MgGe6ON8 (space group Imm2), substitutional carbon impurity at the nitrogen site / ML-DD-RSH-CAM (remark: further charges may be stable) / (0/1−) CTL above the VBM 2.48 eV
Ti2Pt2GeSi (space group Pm), vacancy on the titanium sublattice / ML-HSE06 (remark: further charges may be stable) / (0/1−) CTL above the VBM 0.53 eV
Rb2AgNbS4 (space group Fddd), Ti on Nb's site / ML-HSE06 (remark: further charges may be stable) / (0/1−) CTL above the VBM 0.71 eV
Cu2ZnSiS4 (space group I-42m), substitutional lithium impurity at the zinc site / ML-HSE06 (remark: further charges may be stable) / (0/1−) CTL above the VBM 0.13 eV
ZrGe2O6 (space group C2/c), Al on Zr's site / ML-HSE06 (remark: further charges may be stable) / (0/1−) CTL above the VBM 1.43 eV
Ba2SiPb2S2O14 (space group P2_1/c), substitutional antimony impurity at the lead site / ML-DD-RSH-CAM (remark: further charges may be stable) / (0/1−) CTL above the VBM 4.29 eV
SiSeS (space group P2_1/c), substitutional nitrogen impurity at the sulfur site / ML-HSE06 (remark: further charges may be stable) / (0/1−) CTL above the VBM 0.98 eV
Ge(SeO3)2 (space group Pa-3), substitutional aluminum impurity at the germanium site / ML-r²SCAN with HSE06 band edges (remark: further charges may be stable) / (0/1−) CTL above the VBM 1.25 eV